# Values estimated by a neural network for possibly hypothetical materials (not first-principles results)

Task: estimate the ML-HSE06 result for RbTi2F7 [P2/m].
Answer: ε_inf 2.3

Q: What does ML-r2SCAN+rVV10 with HSE06 band edges give for an Y(0001)/BaO-ended cubic perovskite-type BaZrO3(001) stack?
A: The Schottky barrier to the conduction band is 0.3 eV.

Q: What does ML-r2SCANh give for ordered AgAlTe0.5Se1.5 [C2]?
A: The ε(0) is 8.

Q: What does ML-r2SCAN give for the (011) surface of C7H4BrNO3 [P21/c] (from the bulk band edges)?
A: The ionization potential (IP) is 6.2 eV.

Q: What does ML-r2SCAN+rVV10 give for a Pm-3m CoAl(110)/P-3m1 SnS2(0001) stack, fit 2 (remark: this method failed a lab check)?
A: The work of separation is 1.9 J m-2.

Task: estimate the ML-r2SCAN result for LuSc4AsO10 [Pnnm].
Answer: ε_inf 4.2

Task: estimate the ML-r2SCAN+rVV10 with HSE06 band edges result for Immm Nb3B4(101) deposited on P63/mmc CaIn2P2(0001) (remark: this method failed a lab check).
Answer: Schottky barrier to the conduction band 1.1 eV

Q: What does ML-r2SCAN give for amorphous Mo51Ta36Si13 oxide (remark: a learned potential made the glass)?
A: The ε_s is 14.

Task: estimate the ML-r2SCAN and HSE06 result for CuV(PO4)2 [P21/m].
Answer: ε(0) 9

Task: estimate the ML-r2SCAN result for NaZn2Ag3F16 [Pccm].
Answer: optical dielectric constant calculated with r2SCAN 3.4

Task: estimate the ML-r2SCAN result for Sc6P5 [C2/m].
Answer: ΔE_f -1.6 eV atom⁻¹

Q: What does ML-HSE06 give for LiCuSi2B12(001) surface [P-1] (from the bulk band edges)?
A: The ionization potential (IP) is 5.5 eV.

Q: What does ML-HSE06 give for C16H12Cl2PdN8 [P-1]?
A: The ε_inf is 3.1.

Task: estimate the ML-HSE06 result for Zn2ScAsN4 [I-42m].
Answer: estimated E_g 3.4 eV

Task: estimate the ML model of the study of adsorption in HSE06+D4 (starting from r2SCAN+rVV10's structures) result for Zn2BeSnTe4(100) surface [I-4].
Answer: energy change on sulfur adsorption using the HSE06 hybrid functional with Grimme's D4 dispersion -0.6 eV

Q: What does ML-r2SCAN give for Fe4B2Ir3Rh3 [P63/mmc]?
A: The estimated E_g is 0.0 eV.

Q: What does ML-r2SCAN+rVV10 with HSE06 band edges give for Fd-3m HfW2(110) deposited on F-43m GaN(110) (remark: this method failed a lab check)?
A: The Schottky barrier to the conduction band is 0.7 eV.

Task: estimate the ML-r2SCAN+rVV10 result for amorphous La73Mg27 oxide (remark: a learned potential made the glass).
Answer: ΔE_form -3.4 eV atom⁻¹

Task: estimate the ML-r2SCAN result for Pb in Pt at 800 K.
Answer: ΔG_seg at grain boundaries -0.5 eV

Task: estimate the ML-r2SCAN result for Cs8YIn4H24Au3 [Pmm2].
Answer: effective mass of electrons 0.8 m_0

Task: estimate the ML-r2SCAN result for MnRhVTe4 [P1].
Answer: estimated E_g 0.0 eV

Q: What does ML-r2SCAN+rVV10 with HSE06 band edges give for a Zn(0001)/HfO2(001) (tetragonal zirconia type) stack?
A: The Schottky barrier to the conduction band is 1.3 eV.

Q: What does ML-r2SCAN with HSE06 band edges give for a Ge atom occupying a Sb lattice site (Ge_Sb) in ordered Ga0.75Al0.25Sb [P-43m] (remark: further charges may be stable)?
A: The acceptor ionization energy (0/−1) is 0.0 eV.

Task: estimate the ML-r2SCAN with HSE06 band edges result for a film of ZrH on AlN(000-1) (remark: this method failed a lab check).
Answer: Schottky barrier to the conduction band 2.0 eV